Neural-network predictions for possibly hypothetical materials (not first-principles results):

When a film of cubic SrO(100) on hexagonal SrIn2P2(0001) is calculated with ML-r2SCAN+rVV10 with HSE06 band edges, the valence band discontinuity ΔE_v (positive if higher in SrO) is -2.56 eV.

We ran ML-HSEsol on SrInBSe4 (#23) and found that its predicted E_gap is 2.59 eV.

We ran ML-r2SCAN+rVV10 with HSE06 band edges on a film of cubic BeSe(110) on cubic Si(111), lattice match 2 and found that its valence band discontinuity ΔE_v (positive if higher in BeSe) is -1.61 eV.

We ran ML-r2SCAN+U and HSE06 on NdYGaCuO6 (#8) and found that its high-frequency dielectric constant is 5.63.

We ran ML-r2SCAN+rVV10 with HSE06 band edges on monolayer ZrNCl on NiTe2 (remark: this method failed a lab check) and found that its n-type barrier height is 0.25 eV.

We ran ML-DD-RSH-CAM on Co substituting for Nb in Ag3NbS4 (#215) (remark: further charges may be stable) and found that its acceptor ionization energy (0/−) is 0.73 eV.

When amorphous Ge5Si73Se22 is calculated with ML-r2SCAN with HSE06's shift (remark: a learned potential made the glass; this method failed a lab check), the predicted Tauc gap is 1.38 eV.

When a neutral Cu vacancy in Cu2WO4 (C2) (Cu-rich) is calculated with ML-r2SCAN meta-GGA, the formation enthalpy is 0.22 eV.

When the (100) surface of Cs4AgAu (I422) is calculated with ML-r2SCAN meta-GGA, the surface energy per unit area is 0.10 J/m^2.

When ScNiGa2 on H-terminated diamond(110) is calculated with ML-r2SCAN with HSE06 band edges (remark: this method failed a lab check), the n-type barrier height is 4.89 eV.

When Rh(001) on a LiGaO2(010) (β-NaFeO2 structure) substrate is calculated with ML-r2SCAN+rVV10 with HSE06 band edges, the n-type barrier height is 1.86 eV.

When KNd2S3 (P-1) is calculated with ML-r2SCAN meta-GGA, the bulk elastic modulus is 50.8 GPa.

When an isolated Cu solute atom in Au (#225) is calculated with ML-r2SCAN meta-GGA, the solution enthalpy referenced to the pure solute element is 0.02 eV.

When Ni2Hg4Mo9S12 (#1) is calculated with ML-r2SCAN+rVV10, the enthalpy of formation is -0.56 eV/atom.

We ran ML-r2SCAN meta-GGA on ZrSbN3 (#161) (temperature: 300) and found that its isotopically pure average lattice thermal conductivity at 300 K (r2SCAN, BTE) is 15.7 W/(m·K).

We ran ML-HSE06 hybrid DFT on BiPt3S4 (#31) and found that its predicted E_gap is 0.00 eV.